Machine-learning estimates, not calculations

cubic ZrN(100) on tetragonal TiAlN$_{2}$(001) [rock salt (100)] | ML-r2SCAN+rVV10 | work of separation: 1.57 J/m²
Fd-3m YNi2(100) on Pm-3m Ca3BiN(110) | ML-r2SCAN+rVV10 (remark: this method failed a lab check: work of separation) | work of separation: 1.82 J/m²
rhombohedral Ti$_{2}$O$_{3}$(11$\bar{2}$0) on orthorhombic ScSi(010) | ML-r2SCAN+rVV10 | work of separation: 1.52 J/m²
hexagonal Ti$_{2}$InN(0001) on rhombohedral MgPSe$_{3}$(0001) | ML-r2SCAN+rVV10 (remark: this method failed a lab check: work of separation) | work of separation: 3.35 J/m²
trigonal GeO$_{2}$(10$\bar{1}$1) on rhombohedral BaTiF$_{6}$(01$\bar{1}$2) | ML-r2SCAN+rVV10 | work of separation: 1.23 J/m²
rhombohedral Ni$_{3}$C(01$\bar{1}$2) on tetragonal W$_{5}$Si$_{3}$(110) | ML-r2SCAN+rVV10 | work of separation: 4.76 J/m²
Pm-3m PaIr3(110) on Pnma SrHfO3(010) | ML-r2SCAN+rVV10 (remark: this method failed a lab check: work of separation) | work of separation: 2.31 J/m²
P-3m1 Co2AlSi2(11-20) on P-4m2 AlGaAs2(100) [zincblende (110)] | ML-r2SCAN+rVV10 (remark: this method failed a lab check: work of separation) | work of separation: 1.6 J/m²
cubic Yb(100) on chalcopyrite CaGeN$_{2}$(001) | ML-r2SCAN+rVV10 (remark: this method failed a lab check: work of separation) | work of separation: 2.33 J/m²
Cmcm Pd3Te2(010) on Pm-3m HfRu(111) | ML-r2SCAN+rVV10 | work of separation: 3.48 J/m²
rhombohedral LaCuO$_{3}$(01$\bar{1}$2) on monoclinic Pd$_{7}$Se$_{2}$(10$\bar{1}$) | ML-r2SCAN+rVV10 | work of separation: 2.08 J/m²
tetragonal Ir$_{3}$Si(110) on rhombohedral Ge$_{4}$As$_{2}$Te$_{7}$(0001) | ML-r2SCAN+rVV10 (remark: this method failed a lab check: work of separation) | work of separation: 2.9 J/m²
hexagonal Co(0001) on rhombohedral Sr$_{3}$P$_{2}$O$_{8}$(0001) | ML-r2SCAN+rVV10 (remark: this method failed a lab check: work of separation) | work of separation: 0.52 J/m²
cubic LaH$_{2}$(110) on rhombohedral LiPb(11$\bar{2}$0) | ML-r2SCAN+rVV10 | work of separation: 1.03 J/m²
cubic Mg$_{2}$Sn(111) on cubic CsPbCl$_{3}$(100) | ML-r2SCAN+rVV10 | work of separation: 0.65 J/m²
trigonal Sm$_{2}$O$_{2}$S(0001) on tetragonal Cu$_{2}$S(102) | ML-r2SCAN+rVV10 | work of separation: 0.75 J/m²
CsCl-type TmTl(110) on tetragonal ZrO$_{2}$(001) | ML-r2SCAN+rVV10 (remark: this method failed a lab check: work of separation) | work of separation: 1.88 J/m²
fcc Rh(110) on hexagonal CdSe(10$\bar{1}$0) | ML-r2SCAN+rVV10 (remark: this method failed a lab check: work of separation) | work of separation: 2.03 J/m²
orthorhombic perovskite NaMgF$_{3}$(101) on cubic KBr(100) | ML-r2SCAN+rVV10 | work of separation: 0.35 J/m²
cubic ZrIr$_{3}$(111) on trigonal PtS$_{2}$(0001) | ML-r2SCAN+rVV10 (remark: this method failed a lab check: work of separation) | work of separation: 2.04 J/m²
hexagonal Ru$_{2}$B$_{3}$(10$\bar{1}$1) on fcc Al(100) | ML-r2SCAN+rVV10 | work of separation: 3.39 J/m²
tetragonal Cu$_{2}$ZnSnSe$_{4}$(100) on δ-UO$_{3}$(100) | ML-r2SCAN+rVV10 | work of separation: 0.71 J/m²
orthorhombic IrSi(010) on B2 ErMg(111) | ML-r2SCAN+rVV10 | work of separation: 3.53 J/m²
tetragonal Ni$_{3}$P(110) on cubic Ir$_{3}$Ge$_{7}$(110) | ML-r2SCAN+rVV10 | work of separation: 2.32 J/m²